Machine-learning estimates:

Calculations on Zr7Ta8CrC16 [P-1] with ML-DFT-r2SCAN yield a predicted bandgap of 0.00 eV.

Calculations on a dilute substitutional N impurity in C [P63/mmc] with ML-r2SCAN+rVV10 yield a solution energy E_sol (elemental solute reference) of 1.02 eV.